Q: What does ML-HSE06 give for a (100)-oriented BaSrIn<sub>4</sub>I<sub>8</sub> surface in I-4, no. 82 (from the bulk band edges)?
A: The ionization potential is 5.71 eV.